Values estimated by a neural network for real and hypothetical materials (not simulated directly)

When trilithium vanadate (Li3VO4) (No. 15) is calculated with ML-r2SCAN meta-GGA, the phonon free energy F_ph(100 K) is 76.1 meV/atom.

We ran ML-r2SCAN meta-GGA on Hf2Sc14AlIr (No. 99) and found that its phonon free energy F_ph(100 K) is 25.1 meV/atom.

We ran ML-r2SCAN+rVV10 on Ca3TlSe4Br (No. 140) and found that its phonon free energy F_ph(100 K) is 15.5 meV/atom.

When InCr3VS8 (P1) is calculated with ML-r2SCAN meta-GGA, the phonon free energy F_ph(100 K) is 42.3 meV/atom.

We ran ML-r2SCAN+rVV10 on Ac2Te2Se (No. 9) and found that its phonon free energy F_ph(100 K) is 7.0 meV/atom.

We ran ML-r2SCAN meta-GGA on Ru2As (No. 62) and found that its phonon free energy F_ph(100 K) is 29.4 meV/atom.

When ZrGe2O6 (No. 8) is calculated with ML-r2SCAN meta-GGA, the phonon free energy F_ph(100 K) is 74.3 meV/atom.

We ran ML-r2SCAN meta-GGA on yttrium trichloride (YCl3) (No. 165) and found that its phonon free energy F_ph(100 K) is 22.5 meV/atom.

When Ba2Bi2O5 (No. 62) is calculated with ML-r2SCAN meta-GGA, the phonon free energy F_ph(100 K) is 37.7 meV/atom.

We ran ML-r2SCAN meta-GGA on SrMg3 (P63/mmc) and found that its phonon free energy F_ph(100 K) is 20.8 meV/atom.

When Rh3AlC (No. 221) is calculated with ML-r2SCAN meta-GGA, the phonon free energy F_ph(100 K) is 43.5 meV/atom.

We ran ML-r2SCAN meta-GGA on MgH4C4O6 (No. 14) and found that its phonon free energy F_ph(100 K) is 173.0 meV/atom.

When LaAs3Cr4O12 (R3c) is calculated with ML-r2SCAN+U, the phonon free energy F_ph(100 K) is 69.0 meV/atom.

When MgB2O2(OH)4 (No. 15) is calculated with ML-r2SCAN meta-GGA, the phonon free energy F_ph(100 K) is 173.5 meV/atom.

We ran ML-r2SCAN+U on GaAsCl6 (No. 148) and found that its phonon free energy F_ph(100 K) is 24.9 meV/atom.

When GeBr2 (P212121) is calculated with ML-r2SCAN+rVV10, the phonon free energy F_ph(100 K) is 8.8 meV/atom.

We ran ML-r2SCAN+U on GaMnSbO6 (No. 163) and found that its phonon free energy F_ph(100 K) is 77.0 meV/atom.

We ran ML-r2SCAN+rVV10 on Ga4GeTe3 (No. 221) and found that its phonon free energy F_ph(100 K) is 9.5 meV/atom.

We ran ML-r2SCAN+rVV10 on BiScTe3 (No. 160) and found that its phonon free energy F_ph(100 K) is 10.8 meV/atom.

When La2Hf2Mg3Se2O8 (No. 2) is calculated with ML-r2SCAN+rVV10, the phonon free energy F_ph(100 K) is 53.3 meV/atom.

When Ca2AgRh3O8 (No. 160) is calculated with ML-r2SCAN meta-GGA, the phonon free energy F_ph(100 K) is 62.8 meV/atom.

When Eu2Fe2Si7H6Cl6 (No. 74) is calculated with ML-r2SCAN meta-GGA, the phonon free energy F_ph(100 K) is 88.2 meV/atom.

When As3Se4 (P-1) is calculated with ML-r2SCAN meta-GGA, the phonon free energy F_ph(100 K) is 17.8 meV/atom.

When Rb5ZnRh2I13 (No. 173) is calculated with ML-r2SCAN meta-GGA, the phonon free energy F_ph(100 K) is 1.6 meV/atom.

When AlMn(CO3)F2 (No. 176) is calculated with ML-r2SCAN+U, the phonon free energy F_ph(100 K) is 88.6 meV/atom.

When CsNa7SrTeS4 (No. 2) is calculated with ML-r2SCAN meta-GGA, the phonon free energy F_ph(100 K) is 22.9 meV/atom.

When Ta2Mn3O8 (No. 12) is calculated with ML-r2SCAN+U, the phonon free energy F_ph(100 K) is 61.7 meV/atom.

When CaAg3Sn3 (No. 148) is calculated with ML-r2SCAN meta-GGA, the phonon free energy F_ph(100 K) is 9.4 meV/atom.

We ran ML-r2SCAN+rVV10 on MgCl2 (R-3m) and found that its phonon free energy F_ph(100 K) is 35.3 meV/atom.

When dirubidium rhodizonate (RbC3O3) (No. 12) is calculated with ML-r2SCAN meta-GGA, the phonon free energy F_ph(100 K) is 106.9 meV/atom.

We ran ML-r2SCAN+U on SrNiIrO6 (No. 149) and found that its phonon free energy F_ph(100 K) is 68.2 meV/atom.

We ran ML-r2SCAN meta-GGA on Ni2As6S11 (No. 1) and found that its phonon free energy F_ph(100 K) is 33.3 meV/atom.